We used a machine-learned model to estimate what the named method would give for every value below; these are not calculations or measurements. Some random noise has been added.

Based on ML-estimated DFT-HSE06, the cumulative binding energy for the vacancy-dopant cluster Sb3BeV in Si-I (remark: all defects neutral) is estimated at 6.6 eV.
The ML-estimated DFT-HSE06 data give the trap binding energy (last interstitial only, all species neutral, positive if trapped) for one palladium atom in an interstitial position attached to a single Se4V defect in diamond cubic Si (Fd-3m) as 0.7 eV.
Evaluating the binding energy (energy released on pairing) for neutral pair from neutral constituents for the (Sᵢ–Fe_Ge) defect complex in zinc-blende Si₀.₅Ge₀.₅ (F4̄3m, long-range-ordered alloy) with ML-estimated DFT-HSE06 gives about 1.01 eV.
In this work, the pairing energy for neutral defects (positive means attraction) for the (O_Ge–Nb_i) defect complex in zincblende Si0.5Ge0.5 (ordered mixed crystal) at the ML-estimated DFT-HSE06 level is 2.1 eV.
In this work, the E$_{bind}$ (energy cost of separating the pair) for neutral pair from neutral constituents for the complex formed by a lanthanum dopant on a silicon site and a silver dopant on a germanium site in zincblende SiGe (F$\bar{4}$3m, modeled as an ordered alloy) at the ML-estimated DFT-HSE06 level is 2.09 eV.
Q: What is the ML-estimated DFT-HSE06 overall binding energy for a complex of one vacancy and one C and one Te on adjoining lattice sites in diamond-cubic Ge (Fd-3m) (remark: all defects neutral)? A: about 2.8 eV.
If you need the binding energy of the complex (neutral pair from neutral constituents, energy cost of separating the pair) for P on Ge's site next to S on Ge's site in zinc-blende SiGe (F-43m, an ordered alloy), ML-estimated DFT-HSE06 gives 0.5 eV.
Checked the ML-estimated DFT-HSE06 E$_b$ (neutral defects, positive if bound) for Nb in an interstitial position neighboring vanadium replacing Si in zinc-blende GeSi (ordered alloy phase) and got 2.1 eV.
For a complex of Mn at an interstitial site and vanadium at an interstitial site in zinc-blende Si₀.₅Ge₀.₅ (atomically ordered alloy), the ML-estimated DFT-HSE06 E_bind (neutral pair from neutral constituents, > 0 is attractive) is 1.3 eV.
Using ML-estimated DFT-HSE06, we find that the binding energy (positive if they attract) (between neutral defects) for a pair made of substitutional Al and a Zr interstitial in germanium is about 1.5 eV.
The E_bind (neutral defects, energy cost of separating the pair) for N on Si's site next to interstitial Cr in diamond cubic Si (Fd-3m), according to ML-estimated DFT-HSE06, is 1.79 eV.
For the binding energy (positive if they attract) (between neutral defects) for a defect pair of a nickel-for-germanium substitution and a silicon-site vacancy in zinc-blende Si₀.₅Ge₀.₅ (ordered alloy), the ML-estimated DFT-HSE06 value is 1.7 eV.
In the case of carbon at an interstitial site attached to the SnV cluster in α-Ge, the attachment energy (one extra neutral interstitial joining a neutral cluster, positive if bound) from ML-estimated DFT-HSE06 is 4.5 eV.
In this work, the overall cluster binding energy (all species neutral, positive when more stable than the fully separated parts) for the vacancy-dopant cluster C3SeV in Ge (germanium) at the ML-estimated DFT-HSE06 level is 3.1 eV.
Estimated interstitial trapping energy (energy before capture minus energy after, neutral charge states throughout) for the complex formed when interstitial titanium joins the dopant-decorated vacancy Al3V in diamond-cubic Ge (ML-estimated DFT-HSE06): about 2.53 eV.
Evaluating the pair binding energy (neutral pair from neutral constituents, > 0 is attractive) for the P–S complex (P_Ge–S_i) in zinc-blende SiGe (atomically ordered alloy) with ML-estimated DFT-HSE06 gives 0.9 eV.
The pairing energy for neutral defects (energy released on pairing) for a cobalt–niobium defect pair (Co<sub>i</sub>–Nb<sub>Ge</sub>) in diamond-cubic germanium, according to ML-estimated DFT-HSE06, is 1.21 eV.
